| Crystal | Symmetry | Theory | Distance to the next valence band [eV] |
|---|---|---|---|
| sodium scandium niobium fluoride (NaScNb2F14) | #102 | ML-r2SCAN | 0.000 |
| AgH3Cl4 | R-3c | ML-r2SCAN | 0.006 |
| barium calcium rhodium oxide (BaCa2RhO5) | #2 | ML-r2SCAN | 0.012 |
| silver rhodium hafnium selenide (Ag2Rh2HfSe6) | #12 | ML-r2SCAN | 0.159 |
| Zn8SiAg8Sn3O20 | P1 | ML-r2SCAN | 0.024 |
| Rb3BO3 | P21/c | ML-r2SCAN | 0.000 |
| C14H13N5OZn | #160 | ML-r²SCAN+rVV10 | 0.002 |
| Ba3Sr2Hf5P10O40 | #15 | ML-r2SCAN | 0.000 |
| C14H13ScClF2N3O | P-1 | ML-r²SCAN+rVV10 | 0.044 |
| MgAs2S4 | #1 | ML-r²SCAN+rVV10 | 0.329 |
| K2ZnGeS4 | #82 | ML-r²SCAN+rVV10 | 0.395 |
| Sb2Te3 | Pnma | ML-r²SCAN+rVV10 | 0.009 |
| C2H3NaS3 | #14 | ML-r²SCAN+rVV10 | 0.000 |
| Cs2GaH3As4O14 | #14 | ML-r2SCAN | 0.000 |
| lanthanum gadolinium beryllium sulfide (La3GdBeS7) | #173 | ML-r2SCAN | 0.031 |
| BaAs2O6 | C2/c | ML-r2SCAN | 0.211 |
| strontium thulium copper selenide (SrTmCuSe3) | #62 | ML-r2SCAN | 0.004 |
| SrCu2SiS4 | #23 | ML-r2SCAN | 1.526 |
| silver copper sulfide (AgCuS3) | #14 | ML-r2SCAN | 0.015 |
| K6O2IBr | #123 | ML-r²SCAN+rVV10 | 0.000 |
| Cs3Y(NbO4)2 | #4 | ML-r2SCAN | 0.000 |
| YCa(HF4)F6 | #14 | ML-r2SCAN | 0.000 |
| RbMg6(P3O10)(P2O7)2 | #11 | ML-r2SCAN | 0.004 |
| HgGeO3 | P-1 | ML-r2SCAN | 0.069 |
| HgAsP2IF12 | #12 | ML-r²SCAN+rVV10 | 0.542 |
| BeSnSbAs | Cc | ML-r²SCAN+rVV10 | 0.059 |
| K2GeCl2Br4 | I4/mmm | ML-r²SCAN+rVV10 | 0.020 |
| ClFeSeF6 | #149 | ML-r2SCAN | 0.486 |
| CsNa7(P2O7)2 | #2 | ML-r2SCAN | 0.006 |
| sodium thallium titanium fluoride (NaTlTiF6) | #149 | ML-r2SCAN | 1.674 |
| Sr2TiSi2O8 | #100 | ML-r2SCAN | 0.002 |
| KBaTlGa3SeBr9 | R-3m | ML-r²SCAN+rVV10 | 0.030 |